Estimates for ideal, clean interfaces

compound & functional & remark & interfacial work of separation [J/m^2] \\
\hline
P4/nmm BiOCl (001)/P6₃/mmc WSe₂ (0001) & ML-predicted r2SCAN+rVV10 & - & 0.27 \\
P6₃/mcm Hf₅Si₃ (101̄0)/F4̄3m HoNiSb (110) & ML-predicted r2SCAN+rVV10 & this method failed a lab check: work of separation & 2.83 \\
Fm3̄m La (100)/P6₃mc ZnS (101̄0) [4H polytype] & ML-predicted r2SCAN+rVV10 & this method failed a lab check: work of separation & 2.07 \\
P6₃/mmc Hf (101̄1)/Fm3̄m Ag (100) & ML-predicted r2SCAN+rVV10 & - & 2.91 \\